Rough figures, taken from calculations and perturbed at random

According to approximate HSE06, the N_O substitutional defect next to the F interstitial in monoclinic HfO2 (remark: N_O–F_i(+2) can rearrange into a lower defect; the host may rearrange around N_O–F_i(+2); N_O–F_i can rearrange into a lower defect; the host may rearrange around F_i(0); F_i can rearrange into a lower defect) has a binding energy for N_O(+2) + F_i(0) → N_O–F_i(+2) of 2.13 eV.